Estimated by a model fitted to DFT

| Formula | System | Theory | Remark | Ε(-2/-3) above the valence band maximum [eV] |
|---|---|---|---|---|
| monoclinic HfO2 | extra Co atom between lattice sites with Si substituting for O as its nearest neighbour | ML-HSE06 | shallow levels aren't counted | 5.36 |